Estimates from a network trained on simulations for real and hypothetical materials (not simulated directly):

[ML-r2SCAN+rVV10, without spin-orbit coupling, over all directions] tetragonal Cd2 O5 Ra3 S2 (I4/mmm, no. 139): electron band mass = 0.30 mₑ
[ML-r2SCAN+rVV10] triclinic (C4H8S10)Cl2·2H2O (P-1, no. 2): electron band mass = 2.8 mₑ
[ML-r2SCAN+rVV10] Ge16H17ClO (Cmc21): electron band mass = 0.69 mₑ
[ML-r²SCAN] tetragonal Cs4 In1 S7 Sc1 Zn2 (I-42m, no. 121): electron band mass = 0.43 mₑ
[ML-r2SCAN, without spin-orbit coupling, over all directions] triclinic Ca1 Ce1 H4 O5 (P-1, no. 2): electron band mass = 44 mₑ
[ML-r²SCAN] Sr4Ca2Sc3H6Cl3O6 (P3m1): electron band mass = 2.10 mₑ
[ML-r2SCAN+rVV10] orthorhombic Se4 Sr1 Y2 (Cmcm, no. 63): electron band mass = 0.53 mₑ
[ML-r2SCAN+U+rVV10] monoclinic Br2 Cl3 In1 Mn1 Sn1 (P2, no. 3): electron band mass = 1.05 mₑ
[ML-r²SCAN] orthorhombic Rh1 S4 Sb1 Te2 (Pbca, no. 61): electron band mass = 0.55 mₑ
[ML-r2SCAN+rVV10] triclinic Bi6 F22 Ti1 (P-1, no. 2): electron band mass = 19.4 mₑ
[ML-HSE06] tetragonal Cr3 Ge1 O4 (I-42m, no. 121): electron band mass = 0.97 mₑ
[ML-r2SCAN+U] Hg2ReO3 (Cc): electron band mass = 0.62 mₑ